Estimated by a model fitted to DFT

Crystal & Space group & Case & Method & Binding energy Eb for EF at midgap (positive = bound) [eV] \\
\hline
3C-SiC & F-43m & B on C's site next to interstitial N & surrogate HSE06 & 1.87 \\